| Formula | Space group | Method | Result |
|---|---|---|---|
| Hf₃Co₄P₄ | No. 71 | ML-r²SCAN | plasma frequency 2.12 eV |
| ScSn₂Bi₃ | No. 129 | ML-r2SCAN+rVV10 | plasma frequency 5.45 eV |
| YMg₇Zn₅ | No. 44 | ML-r²SCAN | plasma frequency 4.68 eV |
| Sr3CaSn3 | Cmcm | ML-r²SCAN | plasma frequency 1.12 eV |
| TiCoBe₉Si₂ | No. 140 | ML-r²SCAN | plasma frequency 3.30 eV |
| Sc₄Cu₂P | No. 12 | ML-r²SCAN | plasma frequency 2.54 eV |
| Zr₃MoAl₈ | No. 215 | ML-r²SCAN | plasma energy in r2SCAN 2.51 eV |
| ErMg3Ni8 | R3m | ML-r²SCAN | plasma frequency 3.55 eV |
| YTaRu₄Sn₂ | No. 141 | ML-r²SCAN | plasma frequency 1.16 eV |
| La₄MgNi₂ | No. 9 | ML-r²SCAN | plasma frequency 1.56 eV |
| Pd4PtAu | P4/mmm | ML-r²SCAN | plasma frequency 5.94 eV |
| Hf₆RuIn₂ | No. 189 | ML-r²SCAN | plasma frequency 3.46 eV |